Estimates, from a fitted model

# ML-estimated coefficient of thermal expansion [10⁻⁶/K]; ML-estimated volume per atom [Å³ per atom]; ML-estimated melting point [K]; ML-estimated H_V [GPa]
MgPb2O5 = 8.3, 13.3, 1500, 5.4
Na9Ga2CuAs3Se16 = 22.4, 26, 760, 1.46
VIn = 11.2, 17.7, 1500, 3.25
Ta0.8Hf0.2N0.5O1.5 = 4.9, 11.3, 2200, 13.7
DyCd3 = 18.2, 23, 1200, 1.70
Ce4Pt2.2Pd0.8Cd9.78 = 16.1, 23, 1200, 2.75
Tb2Pt2O7 = 7.1, 12.1, 2000, 12.8
Mn9Te8 = 11.3, 25, 1400, 1.23
Sc0.85Yb0.15BO3 = 3.8, 10.5, 2000, 8.7
Mg2Sn0.5Si0.5 = 14.3, 24, 1200, 4.07
Re0.24Ir0.76 = 5.6, 14.1, 2900, 5.5
Ga0.51Y0.49N = 6.6, 13.7, 1900, 11.8
Mo2VAlC2 = 8.7, 11.7, 2200, 5.8
Bi2N3 = 12.9, 16.9, 890, 3.59
AuGa4 = 18.3, 18.3, 530, 2.52
Ca4La0.03Y0.97B3O10 = 7.0, 12.6, 1800, 6.6
Zn2SiSe4 = 9.7, 23, 1300, 3.11